However they are worded, all statements below give machine-learned estimates of the named method's results, not calculations or measurements. Some random noise has been added.

ML-estimated r2SCAN puts the segregation energy (negative when the best interface site is more stable than a site inside the semiconductor) for B on a host lattice site at the NiSi2/Ge(001) interface (remark: an idealized interface) at -1.0 eV.
With the ML-estimated HSE06 functional, the incremental interstitial binding energy for an extra Ag atom between lattice sites attached to a vacancy decorated with four Ga on adjacent substitutional sites in Si (remark: all defects neutral) works out to 3.3 eV.
The ML-estimated r2SCAN prediction for the dopant segregation energy (positive if the dopant prefers the semiconductor interior to every interface site) of the Mo3P/Si(111) heterointerface hosting an extra Li atom between lattice sites (remark: an idealized interface) is -0.58 eV.
Based on ML-estimated HSE06, the binding energy (energy released when two neutral defects form a neutral pair) for substitutional Bi on the In site adjacent to interstitial H in In0.5Ga0.5As, with In and Ga in alternate (001) planes (the real alloy is mostly random) is estimated at 1.0 eV.
The ML-estimated HSE06 value of the pair binding energy (neutral charge states, negative if unbound) for the nearest-neighbour configuration of an extra Cl atom between lattice sites and the Sc_Sn substitutional defect in SnO2 is about 1.6 eV.
